Rough figures, taken from calculations and perturbed at random.

With the approximate HSE functional, the Eb for Ti_{Zr}⁻¹ + Fᵢ⁻¹ → (Ti_{Zr}-Fᵢ)⁻² (> 0 is attractive) for the complex formed by interstitial F and Ti incorporated on the Zr sublattice (Fᵢ–Ti_{Zr}) in m-ZrO₂ (remark: Ti_Zr–F_i can rearrange into a lower defect; F_i can rearrange into a lower defect) works out to -0.18 eV.
In the approximate HSE description of the Ge–vacancy pair (V_{Si}–Ge_{Si}) in diamond cubic Si, the Eb for Ge_{Si}⁰ + V_{Si}⁰ → (Ge_{Si}-V_{Si})⁰ (> 0 is attractive) is about 0.00 eV.
As for the complex formed by Y incorporated on the Hf sublattice and La incorporated on the Hf sublattice (Y_{Hf}–La_{Hf}) in baddeleyite-type HfO₂ (remark: the host may rearrange around La_Hf–Y_Hf(+1); a lower state of La_Hf–Y_Hf(+1) may be missing; the host may rearrange around La_Hf(+1)), the Eb for La_{Hf}⁺¹ + Y_{Hf}⁰ → (La_{Hf}-Y_{Hf})⁺¹ (> 0 is attractive) with approximate HSE comes out at about 0.93 eV.
In this work, the Eb for V_{Ge}⁰ + Oᵢ⁰ → (V_{Ge}-Oᵢ)⁰ (> 0 is attractive) for a vacancy of Ge next to interstitial O in diamond-cubic Ge (Fd-3m) at the approximate r²SCAN level is 1.2 eV.
For the complex formed by interstitial H and Ta incorporated on the Hf sublattice (Hᵢ–Ta_{Hf}) in HfZrO₄ (Pc, No. 7, alloy in an ordered configuration) (remark: some electrons of Ta_Hf–H_i(-6) may be the host's own; Ta_Hf–H_i(-6) may not be converged; the host may rearrange around Ta_Hf–H_i(-6); some electrons of Ta_Hf(-4) may be the host's own), the Eb for Fermi level at the conduction band minimum (> 0 is attractive) expected from approximate HSE is about 0.22 eV.
The approximate r²SCAN number for the Eb for N_{O}⁻¹ + N_{O}⁰ → (N_{O}-N_{O})⁻¹ (> 0 is attractive) of N on O's site next to N on O's site in Cu2O (Pn-3m) is -0.01 eV.
